Surrogate-model predictions

{"compound": "low quartz (silicon dioxide)", "system": "defect pair of beryllium incorporated on the silicon sublattice and carbon incorporated on the oxygen sublattice", "method": "ML-HSE", "remark": "shallow levels aren't counted", "(+1/0) defect level above the top of the valence band [eV]": 3.1}
{"compound": "polar orthorhombic hafnium dioxide", "system": "indium interstitial migration, charge state +3", "method": "surrogate HSE", "migration barrier [eV]": 2.19}